# Properties predicted by machine learning for real and hypothetical materials (not calculations)

With ML-HSE06, we obtain for La₃InO₆ (space group No. 206) an estimated band gap of 2.87 eV.
Calculations on NbIr₃PdAl (space group No. 12) with ML-r2SCAN yield a plasma frequency of 3.87 eV.
Calculations on the (001) Pd₅Ge₆ surface (space group No. 139) with ML-r2SCAN yield a work function of 4.60 eV.
Calculations on the Pb₂O₃ (10-1)/CaO (100) interface with ML-r2SCAN+rVV10 (remark: this method failed a lab check) yield a work of separation of 0.72 J/m².
With ML-r2SCAN+rVV10 with HSE06 band edges, we obtain for a tin atom occupying a bismuth lattice site in CaMg₂Bi₂ (space group No. 164) (under the most favorable growth conditions for the defect) (remark: further charges may be stable) a formation energy with Fermi level in mid gap of 0.04 eV.
Calculations on DyRhCuSb₂ (space group No. 129) with ML-r2SCAN yield a formation energy of -0.66 eV/atom.
With ML-r2SCAN+rVV10, we obtain for the (021) surface of HfPd (space group Cmcm) a surface energy of 2.15 J/m2.
With ML-r2SCAN+rVV10 with HSE06 band edges, we obtain for a film of MgB₉N (0001) on Si (100) a valence offset (film less substrate) of -0.70 eV.
With ML-r2SCAN, we obtain for amorphous Fe48Co22Y25Ta5 (remark: a learned potential made the glass) a density of 7.04 g/cm³.
With ML-HSE06, we obtain for the (114) surface of SrMg3Zn12Se16 (space group I-4m2) (from the bulk band edges) an ionization potential of 6.14 eV.
Calculations on BaYNiTe₃ (space group No. 12) with ML-HSE06 yield an estimated band gap of 0.79 eV.
Calculations on SbV on amorphous ZrO2 with ML-r2SCAN (remark: a learned potential made the glass; this method failed a lab check) yield an effective work function of 4.37 eV.
With ML-RPBE, we obtain for the (112) surface of Pd4O (space group P-421c) an adsorption energy of S by RPBE of -1.44 eV.
With ML-r2SCAN+rVV10, we obtain for Li₁₂Sc₄Al₈NO₃ (space group No. 160) an estimated band gap of 0.00 eV.
Calculations on Sr₂GdV₃O₁₁ (space group No. 2) with ML-r2SCAN (remark: without LO-TO splitting) yield a highest zone-center phonon of 940 cm-1.
Calculations on interstitial Sb in GaAl2Sb3 (space group Cc) with ML-HSE06 (remark: further charges may be stable) yield a transition level above valence band (+1/0) of 0.42 eV.